# Machine-learning estimates for possibly hypothetical materials (not calculations)

We ran ML-hybrid DFT (HSE06) on the (010) surface of Cu9O2(AsO4)4(OH)2 (P-1) (from the bulk band edges) and found that its IP is 7.94 eV. We ran ML-hybrid DFT (HSE06) on FrAg₂AuS₂ (111̄) (C2/m, monoclinic) (from the bulk band edges) and found that its IP is 5.10 eV. When the (010) surface of Ba5Mg2Sb4O2 (C2/m) (from the bulk band edges) is calculated with ML-r2SCAN+rVV10, the IP is 3.04 eV. We ran ML-hybrid DFT (HSE06) on the (100) surface of Sc2WO6 (Fm-3m) (from the bulk band edges) and found that its IP is 7.83 eV. We ran ML-hybrid DFT (HSE06) on the (201̄) surface plane of Cr₂S₃ (chromium(III) sulfide) (C2/m, monoclinic) (from the bulk band edges) and found that its IP is 6.22 eV. We ran ML-DFT (r2SCAN) on Y₄Sn₃S₁₂ (112̄0) (R3c, rhombohedral) (from the bulk band edges) and found that its IP is 6.49 eV. When ZrWO₄ (010) (C2/m, monoclinic) (from the bulk band edges) is calculated with ML-hybrid DFT (HSE06), the IP is 5.41 eV. We ran ML-DFT (r2SCAN) on the (11-20) surface of Cu2GeO4 (R-3) (from the bulk band edges) and found that its IP is 7.17 eV. We ran ML-hybrid DFT (HSE06) on the (110) surface plane of CuCl₂ (copper(II) chloride) (P4₂/mnm, tetragonal) (from the bulk band edges) and found that its IP is 8.08 eV. We ran ML-hybrid DFT (HSE06) on the (110) surface of K3BiCl6 (P42/m) (from the bulk band edges) and found that its IP is 6.75 eV. When the (010) surface plane of MgS (magnesium sulfide) (P2₁2₁2₁, orthorhombic) (from the bulk band edges) is calculated with ML-hybrid DFT (HSE06), the IP is 7.17 eV. We ran ML-hybrid DFT (HSE06) on the (100) surface of AgInAs2S6 (C2) (from the bulk band edges) and found that its IP is 6.32 eV.